According to ML-r2SCAN meta-GGA, melt-quenched amorphous Al$_{0.72}$Ta$_{0.28}$O$_{1.78}$ (remark: a learned potential made the glass) has a low-frequency dielectric constant of 11.
According to ML-r²SCAN with HSE06's shift, melt-quenched amorphous lanthanum zirconium oxynitride (La$_{0.78}$Zr$_{0.22}$O$_{0.123}$N$_{0.992}$) (remark: a learned potential made the glass; this method failed a lab check) has a predicted Tauc gap energy E$_T$ of 2.6 eV.
At the ML-r2SCAN meta-GGA level, the (10-10) CaMgInSiSb surface in P3m1, No. 156 (from the bulk band edges) shows an ionization energy of 3.3 eV.
According to ML-r2SCAN meta-GGA, melt-quenched amorphous Si$_{0.63}$Na$_{0.2}$Li$_{0.17}$O$_{1.45}$ (remark: a learned potential made the glass) has a low-frequency dielectric constant of 5.5.